Approximate values from a learned model for possibly hypothetical materials (not calculations):

ML-HSE06 with spin–orbit coupling run on In0.6875Ga0.3125As0.5625P0.4375/Si0.875Ge0.03125Sn0.09375 on InP(001) (remark: this method failed a lab check) finished: electron barrier from In₀.₆₈₇₅Ga₀.₃₁₂₅As₀.₅₆₂₅P₀.₄₃₇₅ into Si₀.₈₇₅Ge₀.₀₃₁₂₅Sn₀.₀₉₃₇₅ = -0.1 eV
ML-HSE06 with spin–orbit coupling run on GaAs₁₋ₓSbₓ (x = 0.8125)–In₀.₃₁₂₅Al₀.₆₈₇₅As₀.₈₇₅P₀.₁₂₅ heterointerface, strained to In₀.₃₇₅Al₀.₆₂₅As (001) (remark: this method failed a lab check) finished: electron barrier from GaAs₀.₁₈₇₅Sb₀.₈₁₂₅ into In₀.₃₁₂₅Al₀.₆₈₇₅As₀.₈₇₅P₀.₁₂₅ = 0.0 eV
ML-HSE06 with spin–orbit coupling run on AlAs0.9375Sb0.0625/AlP on GaAs(110) (remark: this method failed a lab check) finished: electron barrier from AlAs₀.₉₃₇₅Sb₀.₀₆₂₅ into AlP = -0.3 eV
ML-HSE06 with spin–orbit coupling run on InₓGa₁₋ₓAs (x = 0.8125)–Hg₀.₃₇₅Zn₀.₃₁₂₅Mg₀.₃₁₂₅S₀.₈₇₅Te₀.₁₂₅ heterointerface, strained to InAs₀.₆₈₇₅P₀.₃₁₂₅ (001) (remark: this method failed a lab check) finished: electron barrier from In₀.₈₁₂₅Ga₀.₁₈₇₅As into Hg₀.₃₇₅Zn₀.₃₁₂₅Mg₀.₃₁₂₅S₀.₈₇₅Te₀.₁₂₅ = 0.3 eV
ML-HSE06 with spin–orbit coupling run on AlN/In0.25Al0.75N on Al0.1875Ga0.8125N(0001) (remark: this method failed a lab check) finished: electron barrier from AlN into In₀.₂₅Al₀.₇₅N = -1.3 eV
ML-HSE06 with spin–orbit coupling run on Hg0.375Cd0.625Se/Zn0.8125Cd0.1875S0.1875Se0.8125 on Hg0.5Mg0.5Se(110) (remark: this method failed a lab check) finished: electron barrier from Hg₀.₃₇₅Cd₀.₆₂₅Se into Zn₀.₈₁₂₅Cd₀.₁₈₇₅S₀.₁₈₇₅Se₀.₈₁₂₅ = 0.7 eV
ML-HSE06 with spin–orbit coupling run on InₓGa₁₋ₓAs (x = 0.125)–InₓAl₁₋ₓP (x = 0.75) heterointerface, strained to Ge (110) (remark: this method failed a lab check) finished: electron barrier from In₀.₁₂₅Ga₀.₈₇₅As into In₀.₇₅Al₀.₂₅P = 0.3 eV
ML-HSE06 with spin–orbit coupling run on InₓGa₁₋ₓN (x = 0.0625)–AlₓGa₁₋ₓN (x = 0.6875) heterointerface, strained to Al₀.₅Ga₀.₅N (101̄0) (remark: this method failed a lab check) finished: electron barrier from In₀.₀₆₂₅Ga₀.₉₃₇₅N into Al₀.₆₈₇₅Ga₀.₃₁₂₅N = 0.9 eV
ML-HSE06 with spin–orbit coupling run on Al0.6875Ga0.3125As/AlP on GaAs(001) (remark: this method failed a lab check) finished: electron barrier from Al₀.₆₈₇₅Ga₀.₃₁₂₅As into AlP = -0.6 eV
ML-HSE06 with spin–orbit coupling run on GaAs–Zn₀.₈₁₂₅Cd₀.₁₈₇₅S₀.₇₅Se₀.₂₅ heterointerface, strained to Ge (001) (remark: this method failed a lab check) finished: electron barrier from GaAs into Zn₀.₈₁₂₅Cd₀.₁₈₇₅S₀.₇₅Se₀.₂₅ = 0.0 eV
ML-HSE06 with spin–orbit coupling run on InₓGa₁₋ₓAs (x = 0.3125)–In₀.₃₇₅Al₀.₆₂₅As₀.₅P₀.₅ heterointerface, strained to InP (001) (remark: this method failed a lab check) finished: electron barrier from In₀.₃₁₂₅Ga₀.₆₈₇₅As into In₀.₃₇₅Al₀.₆₂₅As₀.₅P₀.₅ = 0.7 eV
ML-HSE06 with spin–orbit coupling run on Ge–Si₁₋ₓGeₓ (x = 0.84375) heterointerface, strained to Si₀.₇₅Ge₀.₂₅ (110) (remark: this method failed a lab check) finished: electron barrier from Ge into Si₀.₁₅₆₂₅Ge₀.₈₄₃₇₅ = 0.0 eV
ML-HSE06 with spin–orbit coupling run on In₀.₉₃₇₅Ga₀.₀₆₂₅As₀.₅₆₂₅Sb₀.₄₃₇₅–InₓAl₁₋ₓSb (x = 0.375) heterointerface, strained to InP (001) (remark: this method failed a lab check) finished: electron barrier from In₀.₉₃₇₅Ga₀.₀₆₂₅As₀.₅₆₂₅Sb₀.₄₃₇₅ into In₀.₃₇₅Al₀.₆₂₅Sb = 0.8 eV
ML-HSE06 with spin–orbit coupling run on InₓGa₁₋ₓAs (x = 0.4375)–InₓAl₁₋ₓAs (x = 0.375) heterointerface, strained to GaAs (001) (remark: this method failed a lab check) finished: electron barrier from In₀.₄₃₇₅Ga₀.₅₆₂₅As into In₀.₃₇₅Al₀.₆₂₅As = 0.6 eV
ML-HSE06 with spin–orbit coupling run on Hg₀.₁₈₇₅Zn₀.₆₂₅Cd₀.₁₈₇₅S₀.₄₃₇₅Se₀.₅₆₂₅–InₓGa₁₋ₓP (x = 0.1875) heterointerface, strained to GaAs (001) (remark: this method failed a lab check) finished: electron barrier from Hg₀.₁₈₇₅Zn₀.₆₂₅Cd₀.₁₈₇₅S₀.₄₃₇₅Se₀.₅₆₂₅ into In₀.₁₈₇₅Ga₀.₈₁₂₅P = 0.6 eV
ML-HSE06 with spin–orbit coupling run on AlₓGa₁₋ₓSb (x = 0.75)–In₀.₄₃₇₅Ga₀.₅₆₂₅As₀.₉₃₇₅Sb₀.₀₆₂₅ heterointerface, strained to GaSb (001) (remark: this method failed a lab check) finished: electron barrier from Al₀.₇₅Ga₀.₂₅Sb into In₀.₄₃₇₅Ga₀.₅₆₂₅As₀.₉₃₇₅Sb₀.₀₆₂₅ = -1.3 eV